Task: estimate the ML-r²SCAN result for the (130) surface of Ca3Y2GeS4 (space group C2/m).
Answer: WF 3.09 eV

Task: estimate the ML-r²SCAN result for GaNiDy (space group Pnma, no. 62).
Answer: G 31.3 GPa

Task: estimate the ML-HSE result for Bi16HfSn15O56 (space group R-3).
Answer: estimated band gap 3.91 eV

Task: estimate the ML-r2SCAN+rVV10 with HSE06 band edges result for Fddd Sc₂Se₃(001) contacted by P6₄22 TaSi₂(101̄0) (remark: this method failed a lab check).
Answer: electron injection barrier 0.28 eV

Q: What does ML-RPBE give for VPt (0001) (space group R3̄m, no. 166)?
A: The *CO adsorption energy ΔE from RPBE is -0.84 eV.

Task: estimate the ML-r²SCAN result for melt-quenched amorphous Si₀.₇Al₀.₂Ta₀.₁OxNy (N/(N+O) = 0.34) (remark: a learned potential made the glass).
Answer: estimated band gap Eg including band-tail states 2.76 eV

Q: What does ML-r2SCAN+rVV10 give for 1L-MoSSe (Se side down) contacted by ZrSiS?
A: The unrelaxed W_sep is 0.30 J/m^2.

Q: What does ML-TASK give for AlMgSiO₄ (space group R3c, no. 161)?
A: The estimated band gap is 5.28 eV.

Q: What does ML-r²SCAN give for GaAl4N5 (space group P21)?
A: The formation energy from the elements is -1.44 eV per atom.

Q: What does ML-r2SCAN+rVV10 give for Cs3In2Bi3 (space group Cmcm)?
A: The formation energy from the elements is -0.47 eV per atom.

Task: estimate the ML-HSE result for InY₂C (space group R3̄m, no. 166).
Answer: estimated band gap 0.00 eV

Task: estimate the ML-r²SCAN result for Ir₂La₇Te₂ (0 1 0) (space group Imm2, no. 44).
Answer: WF 3.12 eV

Q: What does ML-r2SCAN+rVV10 with HSE06 band edges give for Pmn21 Cu2ZnSiS4(010) on F-43m LiAlSi(110)?
A: The Ev(Cu₂ZnSiS₄) - Ev(LiAlSi) is -1.45 eV.

Q: What does ML-r2SCAN+rVV10 give for C₂HCsN₈ (0 1 0) (space group Pc, no. 7)?
A: The surface energy is 0.20 J/m^2.

Task: estimate the ML-r2SCAN+rVV10 on a learned potential's paths result for Zn vacancy migration in ZnIr₂Rh₆ (space group C2/m, no. 12) (path: the easiest).
Answer: migration energy ΔEm 1.54 eV

Q: What does ML-GGA-PBEsol give for Sc11Te2Au2S10 (space group P4/mmm)?
A: The room-temperature resistivity is 50 micro-ohm cm.